Surrogate-model predictions

Vanadium hopping between interstitial positions in wurtzite BeO in P6$_3$mc (q=0) was studied in ML-predicted r²SCAN, where its migration barrier equals 1.4 eV.

Within ML-HSE06, mobile interstitial P, q = +3 in GeO2 in P3121 (α-quartz) is found to have a kinetic barrier to long-range diffusion of 1.57 eV.

Ba atom at an interstitial site in charge state +2 in BAs in F-43m (zinc-blende) was studied in ML-r2SCAN, where its migration barrier equals 1.73 eV.

O migration by the vacancy mechanism in SiC in P63mc (4H, on Si's site, paired with a vacancy of Si, charge +1) was studied in estimated r2SCAN, where its migration barrier equals 7.1 eV.

Within ML-predicted HSE06, vacancy-mediated N_P (V_P partner), q = -1 in GaP in F-43m (zinc-blende) is found to have a kinetic barrier to long-range diffusion of 2.63 eV.

Within ML-r2SCAN, Ti-site Ga with an adjacent Ti vacancy in TiC (rock-salt) is found to have a migration energy of 5.13 eV.

S hopping via vacancies in C in Fd-3m (diamond-cubic, on C's site, paired with a vacancy of C, charge +2) was studied in ML-predicted r2SCAN, where its migration enthalpy equals 7.79 eV.

Pt_int with charge +2 in GaSb in F-43m (zinc-blende) was studied in ML-estimated HSE06, where its migration barrier equals 0.84 eV.